Estimated by a model fitted to DFT

Pm-3m ScPd3(111) grown on P63mc MoN(11-20) | surrogate r2SCAN+rVV10 | separation work: 3.5 J m-2
Cmcm LaRh(010) on P-3m1 La2O2S(0001) | surrogate r2SCAN+rVV10 (remark: this method failed a lab check: work of separation) | separation work: 0.8 J m-2
P63/mmc Ti(0001) on Pm-3m RuAl(110) | surrogate r2SCAN+rVV10 | separation work: 5.1 J m-2
I4/mcm Zr2Ni(110) grown on P4/mbm Nb3B2(111) | surrogate r2SCAN+rVV10 | separation work: 4.6 J m-2